Formula  Symmetry  System  Theory  Remark  Result
AgCu2PS4  Pmn2_1  nitrogen atom occupying a sulfur lattice site, in the growth that favours it most  ML-r2SCAN with HSE06 band edges  further charges may be stable  formation energy ΔE_f with the Fermi level at the center of the bandgap 1.49 eV
amorphous As48Sb8Ta6Ga38  -  -  ML-r2SCAN meta-GGA  a learned potential made the glass  ε(0) 19.7
Bi4Se5  Pbam  -  ML-HSE06 hybrid DFT  -  estimated band gap 0.09 eV
Y14Mg7Sc21V2Mo13(10-1)  P-1  -  ML-r2SCAN meta-GGA  -  surface formation energy 1.19 J/m^2
a-As–Se–S (15 at.% As, 56 at.% Se and 29 at.% S)  -  -  ML-r2SCAN+D3  a learned potential made the glass  formation energy 0.06 eV atom⁻¹
SrSiP2(201)  P4_12_12  from the bulk band edges  ML-HSE06 hybrid DFT  -  VBM depth below vacuum 4.76 eV
film of Co(0001) on PbWO4(001)  -  -  ML-r2SCAN+rVV10  this method failed a lab check  ideal work of separation (W_sep) 0.88 J/m^2
CaSbSe  P2_13  at 300 K  ML-r2SCAN meta-GGA  -  lattice thermal conductivity κ_l in the absence of isotopic disorder 1.31 W/(m·K)
Ca14Sc3Ga14AsS38  Pbca  antisite gallium on the calcium sublattice, in the growth that favours it most  ML-r2SCAN+rVV10 with HSE06 band edges  further charges may be stable  formation energy ΔE_f with the Fermi level at the center of the bandgap 1.11 eV
C15H14Br2N2O3  P-1  -  ML-r2SCAN+rVV10  -  average electron effective mass 7.6 m_e
BaMoO3(100) contact to AgLaOS(102)  -  -  ML-r2SCAN+rVV10 with HSE06 band edges  this method failed a lab check  electron barrier height 0.46 eV
Tc3Rh in contact with a-ZrO2, with 7 O/nm² at the interface  -  -  ML-r2SCAN meta-GGA  a learned potential made the glass  rigid work of separation 2.55 J/m^2
P63/mmc PtSb(10-10) on Pa-3 CuS2(100), fit 2  -  -  ML-r2SCAN+rVV10  this method failed a lab check  separation work 0.64 J/m^2
Li2WO4·H2O  Cc  (22-1) surface  ML-r2SCAN meta-GGA  -  VBM depth below vacuum 7.30 eV
PbCu16Zn7Sn8S32  Cm  -  ML-r2SCANh  -  ΔH_f -0.57 eV atom⁻¹
BaMoO3  C2/m  barium vacancy diffusion, ion charge: 2, path: the easiest  ML-r2SCAN+U on a learned potential's paths  -  E_m 2.74 eV
In0.625Ga0.375P0.1875Sb0.8125/In0.625Al0.3125Ga0.0625As0.8125Sb0.1875 grown on In0.875Al0.125As(001)  -  -  ML-HSE06+SOC  this method failed a lab check  ΔE_c (In0.625Al0.3125Ga0.0625As0.8125Sb0.1875 relative to In0.625Ga0.375P0.1875Sb0.8125) -0.22 eV
Ca2LaO3  P-3m1  neutral oxygen vacancy, O-rich  ML-r2SCAN meta-GGA  -  ΔE_f 6.79 eV
LiGd3Ag2Br12  I-42m  -  ML-HSE06 hybrid DFT  -  estimated band gap 4.07 eV
ScWMoO6  P-31c  at 300 K  ML-r2SCAN+U  -  lattice thermal conductivity κ_l in the absence of isotopic disorder 10.7 W/(m·K)
La2MgRh5Ga2  P4/mbm  -  ML-r2SCAN meta-GGA  -  estimated band gap 0.00 eV
SnP2O5(010)  Cmcm  -  ML-r2SCAN+U+rVV10  -  surface formation energy 0.16 J/m^2
K17Fe5O16  Cm  -  ML-r2SCAN+U and HSE06  -  ε_inf 2.82
AgRaAlF6  P312  temperature: 300  ML-r2SCAN meta-GGA  -  isotope-pure κ_ph at T = 300 K, averaged over directions (BTE, r2SCAN) 1.07 W/(m·K)
CuYTe2  P-4m2  -  ML-r2SCAN+rVV10  -  modulus of rigidity 13.0 GPa
Bi3InSn2Se8  C2/m  nitrogen atom occupying a selenium lattice site  ML-DD-RSH-CAM  further charges may be stable  transition level ε(0/-1) measured from the VBM 0.00 eV
amorphous Si44Se24S32  -  -  ML-r2SCAN with HSE06's shift  a learned potential made the glass; this method failed a lab check  estimated optical band gap E_g from the Tauc plot 2.41 eV
Nb3Ga on Si(001), with segregated Pt  -  -  ML-r2SCAN meta-GGA  -  interfacial energy σ -0.02 J/m^2
VNb14Ga  R-3m  -  ML-r2SCAN meta-GGA  -  ΔH_f -0.01 eV atom⁻¹
Sr3SbN  Pm-3m  -  ML-r2SCAN and r2SCAN+rVV10  -  low-frequency dielectric constant 28.6
Al7Si8Ni16Ir  P1  -  ML-r2SCAN meta-GGA  -  bulk modulus 188 GPa
NbRu2Al  P4/mmm  -  ML-r2SCAN meta-GGA  -  unscreened plasma frequency 2.67 eV